Neural-network predictions for known or invented materials (not first-principles results).

ML-r2SCAN with HSE06 band edges run on Sr5Ge3 on InP(001) (remark: this method failed a lab check) finished: electron barrier height = 0.2 eV
ML-r2SCAN with HSE06 band edges run on film of Ni2B on AlGaN2 (10-10) (remark: this method failed a lab check) finished: electron barrier height = 1.8 eV
ML-r2SCAN with HSE06 band edges run on film of LaPt2 on AlGaAs2 (001) (remark: this method failed a lab check) finished: electron barrier height = 0.7 eV
ML-r2SCAN with HSE06 band edges run on film of LaH2 on ZnO (0001) (remark: this method failed a lab check) finished: electron barrier height = -0.5 eV
ML-r2SCAN with HSE06 band edges run on film of Cr3Ge on 6H-SiC (0001) (remark: this method failed a lab check) finished: electron barrier height = 0.9 eV
ML-r2SCAN with HSE06 band edges run on film of Ta2Si on In2AsP (001) (remark: this method failed a lab check) finished: electron barrier height = 0.0 eV
ML-r2SCAN with HSE06 band edges run on IrO2 on ZnTe(001) (remark: this method failed a lab check) finished: electron barrier height = 1.8 eV
ML-r2SCAN with HSE06 band edges run on film of VP4 on Si (111) (remark: this method failed a lab check) finished: electron barrier height = 0.4 eV